Estimates, from a fitted model

Likewise, Be3Al1.96Cr0.04Ge6O18 (#192) possesses an ML-estimated bulk modulus of 170 GPa.
TbRu2Sn2 has an ML-estimated incompressibility of 120 gigapascals at room temperature.
The ML-estimated bulk modulus K shown by Sc2Ge2S7 is 47.1 GPa.
ML-estimated bulk modulus of HfNiAs is 177 GPa at RT.
Co3V2Rb3Cl3O20 (ML-estimated compression modulus: 20.2 GPa)